Estimated by a model fitted to DFT

tetragonal Nb5Si3 (100)/hexagonal GaN (10-10) interface
functional: ML-predicted r2SCAN+rVV10
remark: this method failed a lab check: work of separation
work per unit area to separate the interface into two free surfaces: 2.7 J/m²

P4/mmm TiAlN2(110) [rock salt (100)] on Fm-3m ErAs(100)
functional: ML-predicted r2SCAN+rVV10
work per unit area to separate the interface into two free surfaces: 1.6 J/m²

I4/m Ti4O5(100) on P6/mmm TaB2(10-12)
functional: ML-predicted r2SCAN+rVV10
work per unit area to separate the interface into two free surfaces: 3.4 J/m²

cubic PbSe (111)/cubic C (111) interface
functional: ML-predicted r2SCAN+rVV10
work per unit area to separate the interface into two free surfaces: 1.3 J/m²

TaN (11-20) [P-62m]/tetragonal Ni3P (110) interface
functional: ML-predicted r2SCAN+rVV10
work per unit area to separate the interface into two free surfaces: 2.2 J/m²

Sc-ended ScB2 (0001) covered by La (111)
functional: ML-predicted r2SCAN+rVV10
remark: this method has passed no lab check, and failed one on pairs that react
reversible work per unit area to separate the interface into two free surfaces: 2.1 J/m²

Pm-3m Ti3InN(100) on Fd-3m ZnGa2O4(100)
functional: ML-predicted r2SCAN+rVV10
remark: this method failed a lab check: work of separation
work per unit area to separate the interface into two free surfaces: 4 J/m²

hexagonal CaAgP (10-10)/tetragonal Ba3In2O6 (001) interface
functional: ML-predicted r2SCAN+rVV10
work per unit area to separate the interface into two free surfaces: 1.2 J/m²

C49 ZrSi2 (010)/monoclinic Pd7Se2 (10-1) interface
functional: ML-predicted r2SCAN+rVV10
work per unit area to separate the interface into two free surfaces: 3.7 J/m²

C2/m Ni3Sn4(100) on Fm-3m Rh(111)
functional: ML-predicted r2SCAN+rVV10
work per unit area to separate the interface into two free surfaces: 3.3 J/m²

VSi2 (0001) covered by K (110)
functional: ML-predicted r2SCAN+rVV10
remark: this method has passed no lab check, and failed one on pairs that react
reversible work per unit area to separate the interface into two free surfaces: 0.8 J/m²

cubic RhSi (110)/tetragonal AlInAs2 (100) [zincblende (110)] interface
functional: ML-predicted r2SCAN+rVV10
remark: this method failed a lab check: work of separation
work per unit area to separate the interface into two free surfaces: 1.4 J/m²

TiSi2 (111) [Fddd]/tetragonal WSi2 (001) interface
functional: ML-predicted r2SCAN+rVV10
work per unit area to separate the interface into two free surfaces: 2.8 J/m²

monoclinic Ni3Sn4 (20-1)/tetragonal Pt2Si (101) interface
functional: ML-predicted r2SCAN+rVV10
work per unit area to separate the interface into two free surfaces: 2.4 J/m²

monoclinic Co2Al9 (001)/cubic PbS (100) interface
functional: ML-predicted r2SCAN+rVV10
remark: this method failed a lab check: work of separation
work per unit area to separate the interface into two free surfaces: 1.2 J/m²

cubic LaH2 (111)/face-centered cubic Pd (100) interface
functional: ML-predicted r2SCAN+rVV10
work per unit area to separate the interface into two free surfaces: 3.5 J/m²

Pm-3m YMg(100) on I4/mcm Hf2Si(101)
functional: ML-predicted r2SCAN+rVV10
work per unit area to separate the interface into two free surfaces: 2.5 J/m²

C2/m TaSb2(10-1) on I4/mmm In(110)
functional: ML-predicted r2SCAN+rVV10
work per unit area to separate the interface into two free surfaces: 1 J/m²

P6/mmm MgB2(0001) on Pnma YScO3(100)
functional: ML-predicted r2SCAN+rVV10
remark: this method failed a lab check: work of separation
work per unit area to separate the interface into two free surfaces: 2.1 J/m²

B3 BeTe (100)/cubic CsPbCl3 (100) interface
functional: ML-predicted r2SCAN+rVV10
work per unit area to separate the interface into two free surfaces: 1 J/m²

cubic Ir (111)/hexagonal SrAg5 (11-21) interface
functional: ML-predicted r2SCAN+rVV10
work per unit area to separate the interface into two free surfaces: 2.9 J/m²

tetragonal WO3 (001)/tetragonal Sr2TiO4 (001) interface
functional: ML-predicted r2SCAN+rVV10
work per unit area to separate the interface into two free surfaces: 0.4 J/m²

hexagonal Tb (0001)/orthorhombic Ti3B4 (001) interface
functional: ML-predicted r2SCAN+rVV10
work per unit area to separate the interface into two free surfaces: 2.8 J/m²

cubic ErAuSn (110)/B2 TlCl (110) interface
functional: ML-predicted r2SCAN+rVV10
work per unit area to separate the interface into two free surfaces: 1.2 J/m²